# A fitted model's guesses for materials that may not exist (not first-principles results)

Calculations on C$_{13}$H$_{14}$F$_{2}$N$_{4}$OZn in P2/c, No. 13 with ML-r2SCAN+rVV10 yield a bulk modulus of 15.7 GPa.
Calculations on LaNb$_{2}$Ge$_{2}$ in I4/mmm, No. 139 with ML-r2SCAN meta-GGA yield a bulk modulus of 117 GPa.
With ML-r2SCAN+rVV10, we obtain for Sc15AlIn3As4N17 in P-4 a bulk modulus of 145 GPa.
With ML-r2SCAN meta-GGA, we obtain for Mn$_{2}$Pt$_{5}$Zn in Pbam, No. 55 a bulk modulus of 205 GPa.
With ML-r2SCAN+U, we obtain for Rb$_{2}$MnO$_{4}$ (rubidium manganate) in Pnma, No. 62 a bulk modulus of 29.2 GPa.
With ML-r2SCAN meta-GGA, we obtain for Cu9Pd5Pt6 in Pmm2 a bulk modulus of 199 GPa.
With ML-r2SCAN meta-GGA, we obtain for BaPrAlTiO$_{6}$ in P4mm, No. 99 a bulk modulus of 185 GPa.
With ML-r2SCAN meta-GGA, we obtain for Zn$_{2}$GaAsO$_{6}$ in C2/c, No. 15 a bulk modulus of 173 GPa.
Calculations on CsZnAs in P4/nmm, No. 129 with ML-r2SCAN+rVV10 yield a bulk modulus of 26.5 GPa.
Calculations on PuPa$_{2}$ZnNi$_{2}$O$_{12}$ in C2/c, No. 15 with ML-r2SCAN+rVV10 yield a bulk modulus of 145 GPa.
With ML-DFT (PBEsol), we obtain for Ti3VC4 in R-3m a bulk modulus of 283 GPa.
With ML-r2SCAN meta-GGA, we obtain for Sc$_{6}$Rh$_{5}$ in Immm, No. 71 a bulk modulus of 125 GPa.
With ML-r2SCAN meta-GGA, we obtain for Nb$_{2}$MnAl$_{3}$ in P6$_{3}$/mmc, No. 194 a bulk modulus of 146 GPa.
Calculations on Re$_{3}$Ni$_{2}$Ir in Pmma, No. 51 with ML-r2SCAN meta-GGA yield a bulk modulus of 337 GPa.
Calculations on Cu$_{6}$GaGe in P$\bar{6}$m2, No. 187 with ML-r2SCAN meta-GGA yield a bulk modulus of 146 GPa.
With ML-r2SCAN meta-GGA, we obtain for TiV2C2 in P-3m1 a bulk modulus of 230 GPa.